Estimates, from a fitted model

For each compound: ML-estimated volume per atom V₀ [Å³ per atom]; ML-estimated highest phonon frequency [cm⁻¹]; ML-estimated incompressibility [GPa]
Br₁₀Ca₄K₄O [C2/c]: 31 295 21.2
Li6.25PS4O0.24Cl1.76: 18.0 666 30.6
PrInAl2: 23 289 66
cerium nickel germanide Ce₂Ni₂Ge: 20 220 77
CaGe2H6O8: 10.1 2565 57
LiFe6Ni6: 11.6 332 156
PdSe₁.₉₂S₀.₀₈: 21 306 41.6
intermetallic Sr₈Al₃: 41 188 20.5
B₂CCeFe₂: 11.3 896 170
H₈C₂ONCl: 9.1 3390 14.4
Na2CoC4ClO7: 14.8 1734 33.3
NaO₁₂S₂V₃: 12.1 1214 52
Cs2Sn0.96Ga0.04I5.99 [Fm-3m]: 44 172 10.6
Ag4GeS3: 21 377 49.5
strontium titanium ruthenium oxide Sr₃TiRu₂O₉: 12.1 737 178
samarium niobium germanide SmNbGe: 21 228 94
rhenium phosphide ReP₂: 14.4 511 219
F₄H₈Si₅: 13.6 2183 9.6
gadolinium indium nickel silicide Gd₇InNi₄Si₁₂: 18.2 409 107
lithium indium bromide LiInBr₄: 30 315 13.9
I₃KTe: 43 170 12.5
C4H4FO3: 9.7 3364 12.3
Eu₂Ir₂MnO₁₂Sr₃: 13.1 716 153
intermetallic Au₄Sn₃Tl: 22 146 74
FeH2SrO2I3: 23 1749 21.8
strontium gallium germanide SrGa₂Ge₂: 23 241 59
KHf2BiO6: 14.0 778 138
gadolinium molybdenum silicide GdMoSi₄: 16.5 429 135
LiO₄Rb₃Si [P2₁/c]: 17.3 982 39.5
Ge₂Ir₂Na₉O₁₃Rb: 13.5 763 57
Cl₂GeMn₂: 21 339 33.2
As₃O₉Pr: 13.4 967 82